# Values estimated by a neural network for possibly hypothetical materials (not simulated directly)

We ran ML-r2SCAN+rVV10 on LiBaPuSe₃ in Cmcm and found that its mean electron effective mass is 7 electron masses.
We ran ML-r2SCAN+rVV10 on C₁₇H₁₇BrClSO₃ in P-1 and found that its mean electron effective mass is 8 electron masses.
We ran ML-r2SCAN+rVV10 on MnCd₂Cl₆ in C2/m and found that its mean electron effective mass is 0.5 electron masses.
We ran ML-r2SCAN+U on Sr₃VSi₂O₈ in P-3m1 and found that its mean electron effective mass is 0.5 electron masses.
We ran ML-r2SCAN+rVV10 on Rb₂NaYI₆ in Fm-3m and found that its mean electron effective mass is 1.3 electron masses.
When Ca₃Cu₃(AsO₄)₄ in P2₁/c is calculated with ML-DFT (r2SCAN), the mean electron effective mass is 15 electron masses.
When Li₃KNb₂O₈ in P-3m1 is calculated with ML-DFT (r2SCAN), the mean electron effective mass is 5 electron masses.
When Ba₄YbMg₂NbO₁₄ in P3 is calculated with ML-DFT (r2SCAN), the mean electron effective mass is 32 electron masses.